# Approximate values from a learned model for possibly hypothetical materials (not simulated directly)

- HfO$_{2}$ with a Ni$_{3}$Cd metal gate: ML-DFT (r2SCAN) (remark: a learned potential made the glass; this method failed a lab check) effective work function 3.99 eV
- AuOs on amorphous HfSiO4: ML-DFT (r2SCAN) (remark: a learned potential made the glass; this method failed a lab check) effective work function 4.86 eV
- HfO$_{2}$ with a ZrTa metal gate: ML-DFT (r2SCAN) (remark: a learned potential made the glass; this method failed a lab check) effective work function 3.54 eV
- NRe on amorphous Al2O3: ML-DFT (r2SCAN) (remark: a learned potential made the glass; this method failed a lab check) effective work function 4.41 eV